Surrogate-model predictions:

With ML-DFT (r2SCAN), we obtain for TiBa3Al2C2 [P3m1] a bulk modulus of 34.8 GPa. Calculations on Pd4SnSi [Pmc2_1] with ML-r2SCAN+rVV10 yield a bulk modulus of 165 GPa. Calculations on VRhPt6 [Fm-3m] with ML-DFT (r2SCAN) yield a bulk modulus of 267 GPa. With ML-DFT (r2SCAN), we obtain for La5MgScSb7 [P1] a bulk modulus of 54 GPa. Calculations on Ag3Mg2PaO6 [P-42m] with ML-DFT (r2SCAN) yield a bulk modulus of 110 GPa. Calculations on C4H6CdO6 [P2_1/c] with ML-r2SCAN+U+rVV10 yield a bulk modulus of 33.7 GPa. Calculations on NaLiMgSiTe4 [I-4] with ML-r2SCAN+rVV10 yield a bulk modulus of 26.1 GPa. Calculations on DyCu2Si2 [R-3m] with ML-DFT (r2SCAN) yield a bulk modulus of 122 GPa. Calculations on Cs3Ra2ReBiF16 [I-4m2] with ML-DFT (r2SCAN) yield a bulk modulus of 36.3 GPa. Calculations on HfY2Ru3 [P4/mmm] with ML-DFT (r2SCAN) yield a bulk modulus of 145 GPa. With ML-DFT (r2SCAN), we obtain for ZrNbSe4 [Cmm2] a bulk modulus of 29.1 GPa. With ML-DFT (r2SCAN), we obtain for KEuP4O12 [P2_1/c] a bulk modulus of 43.1 GPa. With ML-DFT (r2SCAN), we obtain for Cs2AgCd [Cmcm] a bulk modulus of 10.3 GPa. Calculations on Rh6In2C [P4/mmm] with ML-DFT (r2SCAN) yield a bulk modulus of 217 GPa. With ML-DFT (r2SCAN), we obtain for La2Ir3CuZn4 [P-4m2] a bulk modulus of 121 GPa. Calculations on Ca3CoLaO6 [R-3c] with ML-r2SCAN+U yield a bulk modulus of 124 GPa.